# Values estimated by a neural network for materials that may not exist

With an ML model of a dielectric-dependent hybrid + SOC, we obtain for the junction between Bi0.5Y0.5ScO3 and KTaO3, coherently strained to (001)-oriented SrTiO3 (remark: this method failed a lab check) a ΔEc (KTaO3 relative to Y0.5Bi0.5ScO3) of -1.5 eV. With an ML model of a dielectric-dependent hybrid + SOC, we obtain for the junction between SrTi0.75Sn0.25O3 and Bi0.5La0.5ScO3, coherently strained to (001)-oriented SrTiO3 (remark: this method failed a lab check) a ΔEc (La0.5Bi0.5ScO3 relative to SrSn0.25Ti0.75O3) of 0.9 eV. Calculations on β-Al0.5In0.25Ga1.25O3/β-Al0.75Ga1.25O3 on β-In0.25Ga1.75O3(010) with an ML model of a dielectric-dependent hybrid + SOC (remark: this method failed a lab check) yield a ΔEc (β-Al0.75Ga1.25O3 relative to β-Al0.5In0.25Ga1.25O3) of 0.5 eV. Calculations on the junction between NaNb0.75Ta0.25O3 and SrGe0.25Ti0.75O3, coherently strained to (001)-oriented BaTiO3 with an ML model of a dielectric-dependent hybrid + SOC (remark: this method failed a lab check) yield a ΔEc (SrTi0.75Ge0.25O3 relative to NaTa0.25Nb0.75O3) of 0.4 eV. With an ML model of a dielectric-dependent hybrid + SOC, we obtain for the junction between β-Al1.25In0.5Ga0.25O3 and β-Ga1.5Al0.5O3, coherently strained to (010)-oriented β-Al0.75In0.5Ga0.75O3 (remark: this method failed a lab check) a ΔEc (β-Al0.5Ga1.5O3 relative to β-Al1.25In0.5Ga0.25O3) of 0.0 eV. With an ML model of a dielectric-dependent hybrid + SOC, we obtain for BaTiO3/NaTa0.5Sb0.5O3 on SrZrO3(001) (remark: this method failed a lab check) a ΔEc (NaTa0.5Sb0.5O3 relative to BaTiO3) of 0.7 eV. With an ML model of a dielectric-dependent hybrid + SOC, we obtain for the junction between LaScO3 and Pb0.5Sr0.5HfO3, coherently strained to (001)-oriented Ba0.5Pb0.5HfO3 (remark: this method failed a lab check) a ΔEc (Sr0.5Pb0.5HfO3 relative to LaScO3) of -1.0 eV. With an ML model of a dielectric-dependent hybrid + SOC, we obtain for the junction between β-Al0.5Y0.25Ga1.25O3 and β-Ga2O3, coherently strained to (001)-oriented β-AlIn0.25Ga0.75O3 (remark: this method failed a lab check) a ΔEc (β-Ga2O3 relative to β-Al0.5Y0.25Ga1.25O3) of -0.6 eV. With an ML model of a dielectric-dependent hybrid + SOC, we obtain for the junction between Ba0.5Pb0.5Hf0.75Ti0.25O3 and PbGe0.75Hf0.25O3, coherently strained to (001)-oriented LaScO3 (remark: this method failed a lab check) a ΔEc (PbHf0.25Ge0.75O3 relative to Ba0.5Pb0.5Hf0.75Ti0.25O3) of -0.7 eV. With an ML model of a dielectric-dependent hybrid + SOC, we obtain for BaZr0.5Sn0.5O3/LaScO3 on Ba0.5Sr0.5HfO3(001) (remark: this method failed a lab check) a ΔEc (LaScO3 relative to BaZr0.5Sn0.5O3) of 0.0 eV. Calculations on the junction between β-Ga0.75Al1.25O3 and β-Ga0.5Al1.5O3, coherently strained to (001)-oriented β-Al1.25In0.25Ga0.5O3 with an ML model of a dielectric-dependent hybrid + SOC (remark: this method failed a lab check) yield a ΔEc (β-Al1.5Ga0.5O3 relative to β-Al1.25Ga0.75O3) of 0.2 eV. With an ML model of a dielectric-dependent hybrid + SOC, we obtain for the junction between Pb0.5Ca0.5SnO3 and PbSnO3, coherently strained to (001)-oriented KTaO3 (remark: this method failed a lab check) a ΔEc (PbSnO3 relative to Ca0.5Pb0.5SnO3) of -0.5 eV. With an ML model of a dielectric-dependent hybrid + SOC, we obtain for the junction between β-Ga1.25Al0.75O3 and β-Ga0.5Al1.5O3, coherently strained to (−201)-oriented β-Al1.5In0.5O3 (remark: this method failed a lab check) a ΔEc (β-Al1.5Ga0.5O3 relative to β-Al0.75Ga1.25O3) of 0.6 eV. Calculations on the junction between La0.5Y0.5Al0.75In0.25O3 and YScO3, coherently strained to (001)-oriented SrHf0.25Ti0.75O3 with an ML model of a dielectric-dependent hybrid + SOC (remark: this method failed a lab check) yield a ΔEc (YScO3 relative to La0.5Y0.5Al0.75In0.25O3) of 0.2 eV. Calculations on β-In0.25Ga1.75O3/β-AlIn0.5Ga0.5O3 on β-AlGaO3(010) with an ML model of a dielectric-dependent hybrid + SOC (remark: this method failed a lab check) yield a ΔEc (β-AlIn0.5Ga0.5O3 relative to β-In0.25Ga1.75O3) of 0.2 eV. Calculations on SrZr0.25Ge0.75O3/LaScO3 on LaGaO3(001) with an ML model of a dielectric-dependent hybrid + SOC (remark: this method failed a lab check) yield a ΔEc (LaScO3 relative to SrZr0.25Ge0.75O3) of 1.6 eV.